Machine-learning estimates for real and hypothetical materials:

We ran ML-DFT (r2SCAN) on Mn3GaPt4 in Cmmm and found that its mean sound velocity v_m is 2.64 km s⁻¹.